At the ML-r2SCAN+rVV10 level, tantalum niobium gallium silicon oxide glass (Ta₀.₅₆Nb₀.₂₄Ga₀.₁₆Si₀.₀₄O₂.₃₂) (remark: a learned potential made the glass) shows a gravimetric density of 6.11 g/cm³. According to ML-r2SCAN+rVV10, Sb-Se-S-Ge glass (32 at.% Se, 19 at.% S and 9 at.% Ge, balance Sb) (remark: a learned potential made the glass) has a gravimetric density of 4.86 g/cm³.